{"compound": "glassy Ge63S14Se8Te15", "method": "ML-r2SCAN+rVV10", "remark": "a learned potential made the glass", "material density [g/cm^3]": 4.87}
{"compound": "glassy HfO2-SiO2-Al2O3 (37.6 mol% SiO2 and 7.5 mol% Al2O3, balance HfO2)", "method": "ML-r2SCAN+rVV10", "remark": "a learned potential made the glass", "material density [g/cm^3]": 6.05}
{"compound": "amorphous Sb8As9Ge83", "method": "ML-r2SCAN+rVV10", "remark": "a learned potential made the glass", "material density [g/cm^3]": 5.39}
{"compound": "glassy B0.39Al0.33Zr0.18Mg0.1OxNy (N/(N+O) = 0.47)", "method": "ML-r2SCAN+rVV10", "remark": "a learned potential made the glass", "material density [g/cm^3]": 3.32}
{"compound": "glassy Al2O3-CaO (38.9 mol% Al2O3, balance CaO)", "method": "ML-r2SCAN+rVV10", "remark": "a learned potential made the glass", "material density [g/cm^3]": 2.93}
{"compound": "glassy Ge13S59Sb28", "method": "ML-r2SCAN+rVV10", "remark": "a learned potential made the glass", "material density [g/cm^3]": 3.71}
{"compound": "glassy Si0.83Ba0.08Y0.06B0.03OxNy (N/(N+O) = 0.22)", "method": "ML-r2SCAN+rVV10", "remark": "a learned potential made the glass", "material density [g/cm^3]": 2.93}
{"compound": "glassy La0.46W0.32Al0.22OxNy (N/(N+O) = 0.51)", "method": "ML-r2SCAN+rVV10", "remark": "a learned potential made the glass", "material density [g/cm^3]": 6.44}
{"compound": "glassy Y0.54Ge0.37B0.09OxNy (N/(N+O) = 0.37)", "method": "ML-r2SCAN+rVV10", "remark": "a learned potential made the glass", "material density [g/cm^3]": 4.90}
{"compound": "glassy Ge11Sb4Se49Te36", "method": "ML-r2SCAN+rVV10", "remark": "a learned potential made the glass", "material density [g/cm^3]": 4.95}
{"compound": "glassy In2O3-WO3-SnO2 (29.1 mol% SnO2 and 26.6 mol% In2O3, balance WO3)", "method": "ML-r2SCAN+rVV10", "remark": "a learned potential made the glass", "material density [g/cm^3]": 6.68}
{"compound": "glassy TeO2-Bi2O3-Ga2O3 (17.1 mol% Bi2O3 and 9.5 mol% Ga2O3, balance TeO2)", "method": "ML-r2SCAN+rVV10", "remark": "a learned potential made the glass", "material density [g/cm^3]": 6.31}
{"compound": "glassy Zr0.54Si0.2Sr0.13Al0.13OxNy (N/(N+O) = 0.32)", "method": "ML-r2SCAN+rVV10", "remark": "a learned potential made the glass", "material density [g/cm^3]": 4.60}
{"compound": "glassy As37Hf25Se38", "method": "ML-r2SCAN+rVV10", "remark": "a learned potential made the glass", "material density [g/cm^3]": 7.02}
{"compound": "glassy Si0.68Y0.2B0.12OxNy (N/(N+O) = 0.14)", "method": "ML-r2SCAN+rVV10", "remark": "a learned potential made the glass", "material density [g/cm^3]": 3.00}
{"compound": "amorphous Si20Ge8Sb9Te63", "method": "ML-r2SCAN+rVV10", "remark": "a learned potential made the glass", "material density [g/cm^3]": 4.86}
{"compound": "glassy As34Ga34Ge8S24", "method": "ML-r2SCAN+rVV10", "remark": "a learned potential made the glass", "material density [g/cm^3]": 4.50}
{"compound": "glassy Ge13Se81Te6", "method": "ML-r2SCAN+rVV10", "remark": "a learned potential made the glass", "material density [g/cm^3]": 4.31}
{"compound": "non-crystalline La22Ni53Si25", "method": "ML-DFT-r2SCAN", "remark": "a learned potential made the glass", "material density [g/cm^3]": 6.95}
{"compound": "glassy Ge3Se13Te84", "method": "ML-r2SCAN+rVV10", "remark": "a learned potential made the glass", "material density [g/cm^3]": 5.57}
{"compound": "glassy ZrO2-Ga2O3-TiO2 (26.6 mol% Ga2O3 and 17.7 mol% TiO2, balance ZrO2)", "method": "ML-r2SCAN+rVV10", "remark": "a learned potential made the glass", "material density [g/cm^3]": 5.13}
{"compound": "glassy Si0.6Ca0.4OxNy (N/(N+O) = 0.64)", "method": "ML-r2SCAN+rVV10", "remark": "a learned potential made the glass", "material density [g/cm^3]": 2.94}
{"compound": "glassy Si0.97Al0.03OxNy (N/(N+O) = 0.31)", "method": "ML-r2SCAN+rVV10", "remark": "a learned potential made the glass", "material density [g/cm^3]": 2.55}
{"compound": "glassy ZnO-GeO2-WO3-SiO2 (27 mol% GeO2, 17 mol% WO3 and 5 mol% SiO2, balance ZnO)", "method": "ML-r2SCAN+rVV10", "remark": "a learned potential made the glass", "material density [g/cm^3]": 5.32}
{"compound": "glassy Ag7As13Se80", "method": "ML-r2SCAN+rVV10", "remark": "a learned potential made the glass", "material density [g/cm^3]": 4.71}
{"compound": "glassy Cu9Ga33N30Ti28", "method": "ML-DFT-r2SCAN", "remark": "a learned potential made the glass", "material density [g/cm^3]": 5.71}
{"compound": "glassy Ca0.5Si0.5OxNy (N/(N+O) = 0.26)", "method": "ML-r2SCAN+rVV10", "remark": "a learned potential made the glass", "material density [g/cm^3]": 2.90}
{"compound": "amorphous Ge81Y19 oxide", "method": "ML-r2SCAN+rVV10", "remark": "a learned potential made the glass", "material density [g/cm^3]": 4.33}
{"compound": "glassy K2O/P2O5/Li2O-doped SiO2 (14.8 mol% K2O, 6.8 mol% P2O5 and 1.9 mol% Li2O)", "method": "ML-r2SCAN+rVV10", "remark": "a learned potential made the glass", "material density [g/cm^3]": 2.25}
{"compound": "glassy Y2O3-doped MgO (19 mol% Y2O3)", "method": "ML-r2SCAN+rVV10", "remark": "a learned potential made the glass", "material density [g/cm^3]": 3.87}
{"compound": "non-crystalline Co18Fe55P27", "method": "ML-DFT-r2SCAN", "remark": "a learned potential made the glass", "material density [g/cm^3]": 7.16}
{"compound": "glassy Al0.39Y0.25Hf0.22Si0.14OxNy (N/(N+O) = 0.19)", "method": "ML-r2SCAN+rVV10", "remark": "a learned potential made the glass", "material density [g/cm^3]": 5.27}